A fitted model's guesses for known or invented materials (not simulated directly):

Calculations on Fm-3m CoSi2(110) on P-4m2 InGaP2(112) [zincblende (110)] with ML-r2SCAN+rVV10 with HSE06 band edges (remark: this method failed a lab check) yield a Schottky barrier Φn of 0.7 eV.
With ML-r2SCAN+rVV10 with HSE06 band edges, we obtain for Pt2Ge3 (100) on cubic ZrO2 (111) (remark: this method failed a lab check) a Schottky barrier Φn of 1.5 eV.
Calculations on P4132 Ta3Al2C(110) on Pnma LaScO3(001), fit 2 with ML-r2SCAN+rVV10 with HSE06 band edges (remark: this method failed a lab check) yield a Schottky barrier Φn of 1.8 eV.
With ML-r2SCAN+rVV10 with HSE06 band edges, we obtain for Mo (110) on MnSe (100) (remark: this method failed a lab check) a Schottky barrier Φn of 0.9 eV.
Calculations on Fm-3m Th(100) on Immm LiC(011) with ML-r2SCAN+rVV10 with HSE06 band edges (remark: this method failed a lab check) yield a Schottky barrier Φn of 0.5 eV.
Calculations on TaS2 (0001) on NaInSe2 (01-12) with ML-r2SCAN+rVV10 with HSE06 band edges (remark: this method failed a lab check) yield a Schottky barrier Φn of 1.0 eV.
With ML-r2SCAN+rVV10 with HSE06 band edges, we obtain for P-6m2 NbN(10-10) on R3m BaTiO3(11-20) (remark: this method failed a lab check) a Schottky barrier Φn of 0.5 eV.
With ML-r2SCAN+rVV10 with HSE06 band edges, we obtain for TiSi2 (010) [Cmcm] on trigonal La2O3 (0001), lattice match 3 (remark: this method failed a lab check) a Schottky barrier Φn of 1.4 eV.